{"formula": "SbAl on amorphous Al2O3", "xc": "ML-r2SCAN", "remark": "a learned potential made the glass", "unrelaxed work of separation [J/m²]": 1.49}
{"formula": "sodium lead uranium oxide NaPb2UO6", "sg": "No. 10", "xc": "ML-HSE06", "predicted band gap [eV]": 2.62}
{"formula": "amorphous Hf52La32Zr16 oxide", "xc": "ML-r2SCAN+rVV10", "remark": "a learned potential made the glass", "density [g/cm³]": 7.71}
{"formula": "Ru", "sg": "No. 194", "case": "dilute solid solution of nickel", "xc": "ML-r2SCAN", "heat of solution from its element [eV]": 0.51}
{"formula": "iron nickel tin selenide Fe7NiSn7Se32", "sg": "No. 11", "xc": "ML-r2SCAN+rVV10", "formation energy [eV per atom]": -0.31}
{"formula": "F-43m ZnTe (110)/Cmcm CaPtO3 (110) interface", "xc": "ML-r2SCAN+rVV10 with HSE06 band edges", "valence offset (film less substrate) [eV]": 0.35}
{"formula": "Sr2Pt2GaAl", "sg": "Ibam", "xc": "ML-r2SCAN", "shear modulus [GPa]": 18.3}
{"formula": "a-Al0.45Ta0.36Si0.19O1.19N0.51", "xc": "ML-r2SCAN with HSE06's shift", "remark": "a learned potential made the glass; this method failed a lab check", "predicted Tauc gap [eV]": 3.89}